Surrogate-model predictions

formula, symmetry, case, method, remark, result
rutile GeO2, P42/mnm, Mo occupying one Ge site next to the Ti-on-Ge substitution, estimated HSE06, shallow levels aren't counted, transition level above valence band (+2/+1) 2.28 eV
β-Ga2O3, C2/m, nearest-neighbour configuration of W substituting for Ga and one Si atom in place of a host Ga atom, surrogate HSE06, shallow levels aren't counted, thermodynamic charge transition level (+3/+2) from the valence band 2.14 eV
tetragonal SrTiO3, -, first-neighbour pair formed by Ge substituting for Sr and one Mg atom in place of a host Ti atom, surrogate HSE06, shallow levels aren't counted, location of ε(0/-2) above the valence band edge 2.4 eV
α-quartz SiO2, -, Li substituting for Si in the first coordination shell of Zn on the Si sublattice, surrogate HSE06, shallow levels aren't counted, (0/-1) level measured from the valence band maximum 2.51 eV